Approximate values: calculated results with some random noise added.

What does approximate r²SCAN (VASP, relaxed, cutoff ev: 500, datasets: semicore) give for the ΔE_seg (bulk reference) of the C_Si defect coordinated to 2 Ti and 3 Si at site 3 in plane 1 of Si/a-Ti₀.₅₀Si₀.₅₀ junction sample 4? about -0.67 eV.
Within the approximate r2SCAN approximation, the change in the band offsets of In₀.₅Ga₀.₅P relative to GaAs for Al incorporated on Ga or In sites at the In₀.₅Ga₀.₅P/GaAs(001) heterojunction interface (1.56×10¹⁴ cm⁻²) takes the value -0.01 eV.
In approximate r2SCAN, the E_seg at the most stable site associated with Tl dissolved in Rh at 500 K is -1.12 eV.
What does approximate HSE06 give for the complex binding energy for neutral defects (isolated defects minus complex) of the complex formed by Si-site Al and Si-site B in beta-N₄Si₃? about 0.6 eV.
Approximate r2SCAN | migration of the H interstitial in Si (-1 charge state) | barrier to long-range migration in three dimensions | about 0.13 eV
When the interface of InAs₀.₃₁₂₅Sb₀.₆₈₇₅ with InSb, pseudomorphic on InAs₀.₃₁₂₅Sb₀.₆₈₇₅(001) (remark: a layer has next to no gap) is treated with approximate HSE06 + SOC, the conduction band lineup (InSb measured from InAs₀.₃₁₂₅Sb₀.₆₈₇₅) is 0.35 eV.
